Wherever a method is named below, the value is a machine-learned estimate of what it would give, not a calculation or measurement. Some random noise has been added.

ML-hybrid DFT (HSE06) puts the binding energy (positive if they attract) (between neutral defects) for a defect pair of a Se dopant on an O site and a Sc interstitial defect in m-HfO2 at -0.1 eV.
Using ML-hybrid DFT (HSE06), we find that the binding energy (separated minus paired, all defects neutral) for a defect pair in single-layer MoS$_{2}$ with Se substituting for S next to substitutional N on the S site is 1.1 eV.
We report the ML-hybrid DFT (HSE06) complex binding energy for neutral defects (positive means attraction) for a Zn–Sb defect pair (Zn_i–Sb_As) in CuAu-I ordered GaInAs2 (ordered alloy) as about 0.4 eV.
For S replacing As paired with Si replacing Al in B3 AlAs, ML-hybrid DFT (HSE06) gives the binding energy (positive if they attract) (between neutral defects) as 0.3 eV.
The ML-hybrid DFT (HSE06) result for the E$_b$ (neutral pair from neutral constituents, energy cost of separating the pair) of the $\mathrm{Hf_{i}}$-$\mathrm{Cr_{Zn}}$ associate in cubic ZnS is about 2.19 eV.
The table lists the ML-hybrid DFT (HSE06) pair binding energy for neutral pair from neutral constituents (> 0 is attractive) for a complex of a niobium atom occupying a copper lattice site and an arsenic atom occupying an oxygen lattice site in cuprite Cu2O as 1.8 eV.
In this work, the binding energy for B occupying one Te site in the first coordination shell of an added Al atom on top of the layer in single-layer MoTe$_{2}$ (remark: all defects neutral) at the ML-hybrid DFT (HSE06) level is 1.9 eV.
Note on Nb on Ga's site next to Re on Ga's site in zinc-blende GaP (F-43m): association energy for neutral defects (positive = bound) with ML-hybrid DFT (HSE06) is 0.4 eV.
Applied to antimony on the sulfur site paired with a chlorine interstitial (Sb_{S}–Cl_{i}) in tungstenite (tungsten disulfide) (P63/mmc), ML-hybrid DFT (HSE06) gives the binding energy E_b (neutral defects, energy cost of separating the pair) as 0.3 eV.
Here the binding energy (positive if they attract) (between neutral defects) for the V_{Si}–Cd_{Zr} pair in zircon (ZrSiO4) is given by ML-hybrid DFT (HSE06) as 3.9 eV.
ML-hybrid DFT (HSE06) | interstitial Cl next to interstitial Zr in wurtzite AlN (P63mc) | complex binding energy (energy released on pairing) for neutral pair from neutral constituents | 4.7 eV
The ML-hybrid DFT (HSE06) value of the complex binding energy (positive if bound) for neutral defects for the platinum–chlorine complex (Pt$_\text{i}$–Cl$_\text{O}$) in rock-salt magnesia is 1.1 eV.
The short answer is that the ML-hybrid DFT (HSE06) binding energy Eb (neutral pair from neutral constituents, positive means attraction) for the Al vacancy paired with N replacing As in AlAs is 0.4 eV.
Our ML-hybrid DFT (HSE06) estimate of the complex binding energy for neutral pair from neutral constituents (> 0 is attractive) for interstitial Fe next to interstitial Ru in ZnTe (F-43m) is 1.7 eV.
With ML-hybrid DFT (HSE06), the pair dissociation energy (energy needed to split the neutral pair into isolated neutral defects) for the defect formed when a vacancy on the Te sublattice captures an adsorbed vanadium atom in single-layer MoTe$_{2}$ is about 1.03 eV.
At the ML-hybrid DFT (HSE06) level, the pair binding energy for neutral pair from neutral constituents (> 0 is attractive) for the (Hf$_{\mathrm{i}}$ + Na$_{\mathrm{i}}$) complex in tetragonal stannous oxide is 0.94 eV.
Using ML-hybrid DFT (HSE06), we find that the binding energy Eb (> 0 is attractive) for neutral pair from neutral constituents for a Zn_i-Na_Ca pair in cubic CaF2 is 7.65 eV.
ML-hybrid DFT (HSE06) Eb for neutral defects (positive if bound) for a Se–Pd defect pair (Se_{S}–Pd_{Mo}) in molybdenite (MoS₂) (P6₃/mmc): about 0.2 eV.
